Estimates, from a fitted model

Columns: ML-estimated highest phonon frequency [cm⁻¹]; ML-estimated enthalpy of formation [eV/atom]
Tm2Te3: 158 -1.51
K2In2Cl6: 282 -1.64
Ge2H2O3: 2121 -1.19
cubic NiBr2O6 (Pa-3, no. 205): 920 -0.25
I41/amd GdSbO4: 788 -2.64
Ag2CdGeTe4: 222 -0.19
La0.77Lu0.23S: 293 -2.33
Al2NiSe4: 431 -0.88
Na2N2: 1283 -0.09
Tl3SbSe3: 204 -0.35
BaIr0.43Ge0.57O3: 775 -2.25
Y2MnNiS6: 362 -1.52
CaAl2O5: 825 -3.23
MgC2O5: 1786 -1.94
Ca2Pd: 192 -0.54
Na6O4Zn: 503 -1.58
GaTaH10C2: 3007 -0.12
PI3O: 862 -0.61
Ba3Ca2Si2N6: 907 -1.20
Rb3Mn3BiSCl10: 337 -1.63
Sc2Ta3N7: 813 -1.51
La2MgPtO6: 679 -2.81
R32 GdSc3(NdO3)4: 669 -3.86
rhombohedral AlSe (R3m, no. 160): 444 -0.96